Ca6SiSnAt4 (space group Immm) by ML-HSE06 → estimated energy gap 1.01 eV
PbPdPuFrF12 (space group C2/m) by ML-HSE06 → estimated energy gap 2.66 eV
Y3Al13Sb7P9 (space group Amm2) by ML-HSE06 → estimated energy gap 0.80 eV
Pb2Ca3O7 (space group Cmc2_1) by ML-HSE06 → estimated energy gap 2.40 eV
Ti3Nd3O8Se2 (space group P2_1/m) by ML-HSE06 (remark: 4f levels left out) → estimated energy gap 1.75 eV
NiMg15Si16As32 (space group P2) by ML-HSE06 with spin-orbit coupling → estimated energy gap 1.00 eV
Mo6PdTe6 (space group C2) by ML-HSE06 → estimated energy gap 0.00 eV
NpSe2ClO8 (space group C2/m) by ML-HSE06 → estimated energy gap 2.97 eV
AlNdO3 (space group C2/m) by ML-HSE06 (remark: 4f levels left out) → estimated energy gap 5.51 eV
FeGa3O6 (space group R-3) by ML-HSE06 → estimated energy gap 3.84 eV
LiTl2SbS4 (space group I-42m) by ML-HSE06 → estimated energy gap 1.81 eV
La6PO3N2 (space group C2/m) by ML-HSE06 → estimated energy gap 0.00 eV
Th3YN5 (space group Pmma) by ML-HSE06 → estimated energy gap 1.27 eV
NdSI (space group R-3m) by ML-HSE06 (remark: 4f levels left out) → estimated energy gap 3.24 eV
V2Si5S11 (space group P-62m) by ML-GW (G0W0 from HSE06) → estimated energy gap 1.97 eV
K2SrUSe4 (space group P2/m) by ML-HSE06 → estimated energy gap 2.18 eV
Sr3Si6O9N4 (space group P3) by ML-HSE06 → estimated energy gap 5.86 eV
ScBe2CuSe4 (space group I-42m) by ML-DD-r²SCANH with spin-orbit coupling → estimated energy gap 2.75 eV
Sr2V2In2Cu2O11 (space group P-1) by ML-GW (G0W0 from r²SCAN) → estimated energy gap 2.31 eV
Ba2Ca2Te5Pb (space group I4/m) by an ML model of an optimally tuned hybrid with spin-orbit coupling → estimated energy gap 2.09 eV
AuY5Se4 (space group I4/m) by ML-HSE06 → estimated energy gap 0.00 eV
Zn12VMn7Sb16 (space group I4/m) by ML-HSE06 → estimated energy gap 0.00 eV
Ba2GeBi2Pb3N2O10 (space group P-1) by ML-HSE06 → estimated energy gap 3.08 eV
ZnAu2(SeO4)4 (space group Fdd2) by ML-HSE06 → estimated energy gap 3.75 eV
KRb2C9N5Cl10O12 (space group I-4) by ML-HSE06 → estimated energy gap 4.17 eV
YRbFr2Cl6 (space group Fm-3m) by ML-HSE06 → estimated energy gap 6.45 eV
AlLiNa2P2 (space group Cmce) by ML-HSE06 → estimated energy gap 2.50 eV
Ag5Zn3Be2K5Te10 (space group I-4m2) by ML-HSE06 → estimated energy gap 1.59 eV
OsAgLi2Ba6NF17 (space group P1) by ML-HSE06 → estimated energy gap 2.31 eV
C12H25NO13 (space group P1) by ML-HSE06 → estimated energy gap 6.47 eV
ScMnMgO4 (space group P4_3) by ML-HSE06 → estimated energy gap 2.95 eV
SnCu2BaS4 (space group C222_1) by ML-G0W0 from HSE06 with spin-orbit coupling → estimated energy gap 2.11 eV